# Estimates from a network trained on simulations for possibly hypothetical materials (not calculations)

rhombohedral Y2PtTe (space group R-3m) | ML-r2SCAN | interband contribution to ε_2 at 0.75 eV: 27.5
rhombohedral Ba3CaPd8 (space group R3m) | ML-r2SCAN | interband contribution to ε_2 at 0.75 eV: 17.8
hexagonal La3CuGa2Al3 (space group P-62m) | ML-r2SCAN | interband contribution to ε_2 at 0.75 eV: 37.4
hexagonal Hf3Ti29CdN36 (space group P-62m) | ML-r2SCAN | interband contribution to ε_2 at 0.75 eV: 27.7
hexagonal Ca6Ga16Pd8Rh5 (space group P6_3/mmc) | ML-r2SCAN | interband contribution to ε_2 at 0.75 eV: 55
Hf8Rh2O (space group C2/m) | ML-r2SCAN | interband contribution to ε_2 at 0.75 eV: 47.9
tetragonal ScIrB2 (space group I4/mmm) | ML-r2SCAN | interband contribution to ε_2 at 0.75 eV: 19.0
tetragonal Ca2CoOs4Ge2 (space group I4/mmm) | ML-r2SCAN | interband contribution to ε_2 at 0.75 eV: 32.5
orthorhombic IrCa2Zn8 (space group Immm) | ML-r2SCAN | interband contribution to ε_2 at 0.75 eV: 58
Pd4AuNi5 (space group P4/mmm) | ML-r2SCAN | interband contribution to ε_2 at 0.75 eV: 48.5
trigonal La8Cu2Pt7RhAu14 (space group P3m1) | ML-r2SCAN | interband contribution to ε_2 at 0.75 eV: 44.5
cubic BaNp2N4 (space group Fd-3m) | ML-r2SCAN | interband contribution to ε_2 at 0.75 eV: 7.8
tetragonal In2Pd2Sb (space group P4/mbm) | ML-r2SCAN | interband contribution to ε_2 at 0.75 eV: 60
hexagonal Cu3HfSc3 (space group P6_3/m) | ML-r2SCAN | interband contribution to ε_2 at 0.75 eV: 49.4
tetragonal BV2Sb (space group P4/mmm) | ML-r2SCAN | interband contribution to ε_2 at 0.75 eV: 38.3
hexagonal ScCoIn (space group P6_3/mmc) | ML-r2SCAN | interband contribution to ε_2 at 0.75 eV: 36.3
tetragonal MnPd12Zn3 (space group P4/mmm) | ML-r2SCAN | interband contribution to ε_2 at 0.75 eV: 53
orthorhombic Al5As3 (space group Cmcm) | ML-r2SCAN+rVV10 | interband contribution to ε_2 at 0.75 eV: 20.1
monoclinic Ir6CaSn2 (space group C2/m) | ML-r2SCAN | interband contribution to ε_2 at 0.75 eV: 46.7
Ca3In4Ge4 (space group C2/m) | ML-r2SCAN | interband contribution to ε_2 at 0.75 eV: 33.6
orthorhombic Sr3Cd2Au3 (space group Cmcm) | ML-r2SCAN | interband contribution to ε_2 at 0.75 eV: 52
Zr3RuRh2 (space group P4/mmm) | ML-r2SCAN | interband contribution to ε_2 at 0.75 eV: 34.5
rhombohedral MgHf4Fe2Ga (space group R-3m) | ML-r2SCAN | interband contribution to ε_2 at 0.75 eV: 37.4
hexagonal YNiMgAl (space group P6_3mc) | ML-r2SCAN | interband contribution to ε_2 at 0.75 eV: 37.8